## HoZnB4 in P6/mmm
ML-r²SCAN results
room-temperature resistivity: 13.7 micro-ohm cm

## Zr2Mn2Be2Ge3 in P21
ML-r²SCAN results
room-temperature resistivity: 80 micro-ohm cm

## NiBi3Ir2 in Cmcm
ML-r²SCAN results
room-temperature resistivity: 41.7 micro-ohm cm

## ZrPd9Cu2 in P4/mmm
ML-r²SCAN results
room-temperature resistivity: 20.7 micro-ohm cm

## Rh2AuZn3 in P4/mmm
ML-r²SCAN results
room-temperature resistivity: 6.4 micro-ohm cm

## K5Ba3Fe6O6 in R3m
ML-r²SCAN results
room-temperature resistivity: 83 micro-ohm cm

## ScTi3Cu2 in P4mm
ML-r²SCAN results
room-temperature resistivity: 43.7 micro-ohm cm

## BaMgZn2In2 in P-3m1
ML-r²SCAN results
room-temperature resistivity: 28.6 micro-ohm cm

## BaLa7Ge24Pd8 in P-1
ML-r²SCAN results
room-temperature resistivity: 86 micro-ohm cm

## BaYAu2 in P4/mmm
ML-PBEsol + SOC results
room-temperature resistivity: 31.1 micro-ohm cm

## Sc2PdFe2 in I4/mmm
ML-GGA-PBEsol results
room-temperature resistivity: 18.8 micro-ohm cm

## Gd2Au3Zn8Ge6 in R-3m
ML-r²SCAN results
room-temperature resistivity: 37.9 micro-ohm cm

## MoRu2Cu in Cmcm
ML-r²SCAN results
room-temperature resistivity: 28.1 micro-ohm cm

## La3Eu6AsIr2C9 in R3c
ML-PBEsol + SOC results
room-temperature resistivity: 154 micro-ohm cm

## Tb2DyZnRh in Imm2
ML-r²SCAN results
room-temperature resistivity: 70 micro-ohm cm

## Mg3Zr9BeV3 in Pm
ML-PBEsol + SOC results
room-temperature resistivity: 203 micro-ohm cm

## Hf3MgFe10P8 in Immm
ML-r²SCAN results
room-temperature resistivity: 110 micro-ohm cm

## Li2NiGa in F-43m
ML-r²SCAN results
room-temperature resistivity: 8.1 micro-ohm cm

## Na2Li2Al15 in P-3m1
ML-r²SCAN results
room-temperature resistivity: 14.3 micro-ohm cm

## Nb3WIr4 in Pmmm
ML-r²SCAN results
room-temperature resistivity: 14.7 micro-ohm cm

## RbNa in P-3m1
ML-r²SCAN results
room-temperature resistivity: 12.8 micro-ohm cm

## Pd10PtAu5 in P21
ML-r²SCAN results
room-temperature resistivity: 15.2 micro-ohm cm

## LaAg2Sb2Au in P-3
ML-r²SCAN results
room-temperature resistivity: 58 micro-ohm cm

## TaNb16Mo3W4 in Cmmm
ML-r²SCAN results
room-temperature resistivity: 12.4 micro-ohm cm